Learned estimates of DFT results for known or invented materials

When monoclinic Sr₃In₉Bi₂ (#12) is calculated with ML-r²SCAN, the estimated band gap is 0.0 eV.

When monoclinic Y₆Se₂S₃ (#12) is calculated with ML-r2SCAN+rVV10, the estimated band gap is 0.0 eV.

We ran ML-r2SCAN+rVV10 on monoclinic Ba₃Sn₂P₄ (#14) and found that its estimated band gap is 1.1 eV.

We ran ML-r²SCAN on rhombohedral CuSbS₂ (#146) and found that its estimated band gap is 1.0 eV.